Surrogate-model predictions

bcc elemental tantalum (space group Im-3m, No. 229), vacancy-assisted diffusion of substitutional iodine on tantalum sites; ML-predicted r2SCAN; migration barrier 1.19 eV
germanium, iron-iodine pair (Fe$_{i}$–I$_{Ge}$); ML-HSE06 (remark: shallow levels aren't counted); transition level below conduction band (+2/+1) 0.47 eV
alpha-quartz silicon(IV) oxide, beryllium-lithium pair (Be$_{i}$–Li$_{Si}$); ML-HSE06 (remark: shallow levels aren't counted); transition level below conduction band (+2/+1) 7.56 eV
C54 titanium disilicide (space group Fddd, No. 70), vacancy-assisted diffusion of substitutional arsenic on titanium sites; ML-predicted r2SCAN; migration barrier 3.75 eV
rutile tin(IV) oxide (space group P4$_{2}$/mnm, No. 136), titanium-barium pair (Ti$_{Sn}$–Ba$_{Sn}$); surrogate HSE06; binding energy (positive if they attract) (Fermi level at the valence band's top) 0.71 eV
β-trisilicon tetranitride, selenium-oxygen pair (Se$_{N}$–O$_{N}$); surrogate HSE06; binding energy (positive if they attract) (Fermi level at mid-gap) -0.5 eV
gallium mononitride, iron-germanium pair (Fe$_{i}$–Ge$_{Ga}$); ML-HSE06; binding energy (positive if they attract) (Ge_Ga(+1) + Fe_i(0) → Ge_Ga–Fe_i(+1)) 0.02 eV
ordered Hf$_{0.5}$Zr$_{0.5}$O$_{2}$ (space group Pc, No. 7), vacancy-strontium pair (V$_{Hf}$–Sr$_{Hf}$), ordered alloy; ML-predicted HSE06 (remark: shallow levels aren't counted); transition level above valence band (0/-2) 1.5 eV